Formula, Space group, Method, Remark, Result
Nb3Ag3Bi3Rh, P6_3/mmc, "ML-r²SCAN, quasi-harmonic to first order", -, r2SCAN-calculated average linear thermal expansivity at T = 300 K 12 10⁻⁶/K
Ga2(PO4)Cl, Pna21, ML-r²SCAN+U, without LO-TO splitting, highest phonon wavenumber at q = 0 (without LO–TO splitting) 1197 cm-1